# Values estimated by a neural network for known or invented materials (not calculations)

- bilayer Sr2CuO2Br2: ML-r2SCAN+rVV10 (remark: this method failed a lab check) work of separation 0.297 J/m²
- melt-quenched amorphous Nb-doped Ta2O5 (17 cation % Nb): ML-r2SCAN+rVV10 (remark: a learned potential made the glass) Young's modulus 87 GPa
- Y2MoO6 (I4_1/acd): ML-r2SCAN meta-GGA static dielectric constant 15.4
- P-3m1 TiTe2(0001) on P42/mnm MgTa2O6(100): ML-r2SCAN+rVV10 with HSE06 band edges (remark: this method failed a lab check) electron barrier 0.75 eV
- melt-quenched amorphous SiAlON (28.2 at.% Si, 13.2 at.% Al, 23.4 at.% O and 35.2 at.% N): ML-r2SCAN+rVV10 (remark: a learned potential made the glass) density 2.94 g/cm³
- GeO2(0001) (quartz type) with a CuZn(110) overlayer: ML-r2SCAN+rVV10 with HSE06 band edges electron barrier 0.50 eV
- MnPdCu2 (P2/m): ML-r2SCAN meta-GGA plasma frequency 4.88 eV
- NaSi2O4(OH)·H2O (Fdd2): ML-r2SCANh estimated band gap 6.81 eV